Estimated by a model fitted to DFT

Compound; Method; Remark; Ideal work of separation [J/m2]
P63/mmc Ta4AlC3(0001) on R-3 La4Ti3O12(0001); surrogate r2SCAN+rVV10; this method failed a lab check: work of separation; 1.68